# Learned estimates of DFT results for real and hypothetical materials (not calculations)

At the ML-r2SCAN+rVV10 level, Ir(001) on top of KTaO$_3$(110) (cubic perovskite structure) (remark: this method failed a lab check) shows an ideal work of separation (W$_{sep}$) of 1.4 J/m^2. According to ML-r2SCAN+rVV10, Ca$_2$GeSe$_4$ in Pnma has an effective mass of electrons of 0.9 m_0.